| formula | symmetry | theory | remark | predicted band gap Eg [eV] |
|---|---|---|---|---|
| NdNiSn | Pnma | ML-HSE | 4f levels left out | 0.00 |
| Ga1 I1 Ni1 O6 | P-31c | ML-HSE | - | 3.48 |
| Ag1 P1 S1 Th1 | P4/nmm | ML-HSE | - | 0.25 |
| CaNb6Te8 | P-3 | ML-HSE | - | 0.00 |
| Sn4Ge4OS7 | Pm | ML-HSE | - | 1.14 |
| C14H12O4S | Cc | ML-HSE | - | 4.10 |
| O5 Te1 W1 | P4_2nm | ML-HSE | - | 3.43 |
| Rb3TlBr6 | P21/c | ML-HSE | - | 2.87 |
| AgCu(NH3)4(SCN)3 | C2/m | ML-HSE | - | 3.16 |
| N3 Sr6 Te1 | P2_1/m | ML-HSE | - | 0.00 |
| Au1 In1 Sc2 | P4/mmm | ML-HSE | - | 0.00 |
| Ba3SrCa2Se6 | P-3m1 | ML-HSE | - | 2.73 |
| Cu6 Ge1 O4 P2 Se5 | P-42_1m | ML-HSE | - | 1.26 |
| C2 La1 Mn1 O6 | P2_1/c | ML-HSE | - | 5.25 |
| Al1 Cu2 Mg2 Nb3 O9 | P-3m1 | ML-HSE | - | 1.78 |
| Bi1 Ga1 S1 | Pnma | ML-HSE | - | 1.27 |
| vacancy-ordered double perovskite Rb2TiBr6 | - | ML-HSE | - | 2.61 |
| Ag1 Ga1 Mg2 Se4 | P2_1/m | ML-HSE06 with spin-orbit coupling | - | 1.63 |
| Cl5 P5 S6 Se4 Sr20 | Cc | ML-HSE | - | 2.40 |
| TmCuTe2 | R-3m | ML-DD-r²SCANH | 4f levels left out | 1.29 |
| Ca2 La1 O6 Sb1 | P2_1/c | ML-HSE | - | 5.52 |
| F2 H6 P4 S10 | P2_1/m | ML-HSE | - | 3.86 |
| Co1 La4 Mn3 O12 | P-1 | ML-HSE | - | 0.63 |
| S4 Ta2 Ti1 | C2/m | ML-HSE | - | 0.00 |